# Estimates from a network trained on simulations for real and hypothetical materials

Ga₃PSe₃ [Pmn2₁] | ML-r2SCAN+rVV10 (remark: without LO-TO splitting) | maximum zone-center phonon frequency (no LO-TO splitting) 377 cm^-1
SrSn₂As₂ [P4₂mc] | ML-r²SCAN | static εr 21.5
(0001) RuTa₃S₆ surface [P6₃22] | an ML model of the study of adsorption in HSE06+D4 (starting from r2SCAN's structures) | adsorption energy of sulfur from HSE06 with the D4 dispersion correction -1.07 eV
(100) KPrP₄O₁₂ surface [P2₁] | ML-r²SCAN (remark: 4f levels left out) | ionization potential (IP) 7.20 eV
1L SnSe contacted by Fe(110) | ML-r2SCAN+rVV10 with HSE06 band edges (remark: this method failed a lab check) | electron Schottky barrier 0.76 eV
RbTeO2 [C2/c] | ML-r²SCAN (remark: without LO-TO splitting) | maximum zone-center phonon frequency (no LO-TO splitting) 689 cm^-1
Fm-3m CdO(100) on C2/m MnPS3(001) | ML-r2SCAN+rVV10 with HSE06 band edges | band offset VBM(film) − VBM(substrate) 1.33 eV
ZnCd₂B₃₆H₃₆ [P2₁/c] | ML-r²SCAN | static εr 4.89
amorphous Si73Al27 oxynitride with 14% N | ML-r²SCAN (remark: a learned potential made the glass) | formation energy -2.64 eV/atom
Sr₇GeN₆ [Pbcn], samarium-on-strontium substitution (Sm_Sr) | ML-HSE (remark: further charges may be stable; 4f levels left out) | (+/0) defect level above the top of the valence band 2.19 eV
CaLaSiN₃ [Cmce] | ML-r2SCAN+rVV10 | formation energy from the elements -1.55 eV/atom
Sr₂Ta₂O₇ [Fd3̄m], (Sr_Ta + Ta_Sr) defect complex, charge: 0 | ML-r²SCAN | site-exchange energy for two neighboring atoms 2.74 eV
Rb₂SiF₆ [P2₁/c] | ML-r²SCAN | estimated band-gap energy 7.71 eV
(101̄1) Sc₆TiZnCo₈ surface [P6₃/mmc] | ML-r²SCAN | γ_surf 1.91 J/m2
Mg₂VIrO₆ [R3] | ML-r²SCAN (remark: without LO-TO splitting) | maximum zone-center phonon frequency (no LO-TO splitting) 713 cm^-1
Cu(111)/ThH2-type Pt₂Si(112) interface | ML-r2SCAN+rVV10 (remark: this method failed a lab check) | ideal work of separation 3.17 J/m2
BiMg₂Se₃F [R3̄] | ML-r2SCAN+rVV10 | hole effective mass 0.69 m0
amorphous Si59Ni41 oxynitride with 48% N | ML-r2SCAN with HSE06's shift (remark: a learned potential made the glass; this method failed a lab check) | estimated Tauc optical gap 3.77 eV
Cu2AuZn [P4/mmm], (103) surface | ML-r²SCAN | E_vac − EF 4.66 eV
FeSe₂ [Pnnm], arsenic-on-selenium substitution (As_Se), growth conditions giving the lowest defect formation energy | ML-r2SCAN with HSE06 band edges (remark: further charges may be stable) | midgap formation energy 0.57 eV
Fm-3m Ag(100) on Ia-3 Ho2O3(110) | ML-r2SCAN+rVV10 with HSE06 band edges (remark: this method failed a lab check; 4f levels left out) | electron Schottky barrier 2.47 eV
NaIrGa6 [I4mm] | ML-r²SCAN | ħω_p 4.53 eV
ZnTiAs₂O₆ [Cm] | ML-r²SCAN | shear modulus of elasticity 25.8 GPa
Na₉LaCd₆Sb₃AuO₁₉ [P1̄] | ML-r²SCAN | formation energy from the elements -1.66 eV/atom